Estimates, from a fitted model

# ML-estimated fundamental gap [electron-volts]; ML-estimated coefficient of thermal conductivity [W/(m K)]; ML-estimated bulk modulus B [GPa]; ML-estimated linear thermal expansion coefficient [10⁻⁶/K]
Cs₂Yb₂Sb₂Se₉: 1.1 0.64 25.3 19.8
Sb₀.₈₅Si₀.₁₅Te: 0.46 0.67 36.8 18.2
Cs2Hg3Br8 (Cm): 3.1 0.275 13.4 34.3
CsCa2BBr2O3 (R32): 6.4 1.56 29.1 19.7
AlAs₀.₀₂N₀.₉₈: 5.7 63 206 3.7
Rb₃Pr₃P₂.₄As₁.₆S₁₆: 2.7 0.75 26.5 20.0
LiRhS₂ (#166): 1.1 4.57 75 14.7
MgCo₃(SeCl₂)₂: 2.5 2.20 29.1 17.9